Machine-learning estimates, not calculations

estimated HSE06 run on monoclinic HfO2, phosphorus substituting for oxygen next to zirconium on the hafnium site (remark: shallow levels aren't counted) finished: transition level above valence band (+5/+3) = 1.91 eV
surrogate HSE06 run on 4H-SiC in P63mc, nearest-neighbour pair of B substituting for C and substitutional Mg on the C site (remark: shallow levels aren't counted) finished: ε(-2/-3) referenced to the valence band edge = 2.77 eV
ML-predicted HSE06 run on BN in F-43m, bromine substituting for nitrogen next to tantalum in place of one boron atom (remark: shallow levels aren't counted) finished: +1/0 ionization level above the VBM = 4.72 eV
estimated HSE06 run on beta-Si3N4 in P63/m, nearest-neighbour configuration of the Ga_Si substitutional defect and a vacancy on the Si sublattice (remark: shallow levels aren't counted) finished: transition level above valence band (+1/0) = 0.18 eV
ML-predicted HSE06 run on C in Fd-3m, complex of N in place of one C atom and interstitial Co (remark: shallow levels aren't counted) finished: thermodynamic charge transition level (0/-1) from the valence band = 5.11 eV
surrogate HSE06 run on w-AlN, nearest-neighbor pair of yttrium at an aluminum site and substitutional tellurium on the nitrogen sublattice (remark: shallow levels aren't counted) finished: transition level for +2/+1 relative to the VBM = 0.9 eV
estimated HSE06 run on rutile SnO2 in P42/mnm, B_Sn-Mn_Sn pair (remark: shallow levels aren't counted) finished: +2/+1 charge-state transition energy above the VBM = 0.4 eV
ML-estimated HSE06 run on bixbyite In2O3, Br_O substitutional defect as a nearest neighbour of the N_O substitutional defect (remark: shallow levels aren't counted) finished: (+1/0) level measured from the valence band maximum = 1.49 eV
ML-HSE06 run on ZB GaAs, Ge_Ga-H_i complex (remark: shallow levels aren't counted) finished: +2/0 ionization level above the VBM = 0.37 eV
ML-HSE06 run on α-Al2O3, Ca_Al-Cu_Al pair (remark: shallow levels aren't counted) finished: transition level above valence band (0/-1) = 1.3 eV
ML-estimated HSE06 run on α-CaF2, Nb_Ca-H_i complex (remark: shallow levels aren't counted) finished: -1/-2 charge-state transition energy above the VBM = 9.17 eV
ML-estimated HSE06 run on rutile GeO2 in P42/mnm, nearest-neighbor pair of Zr substituting for Ge and Sc substituting for Ge (remark: shallow levels aren't counted) finished: transition level above valence band (0/-1) = 0.57 eV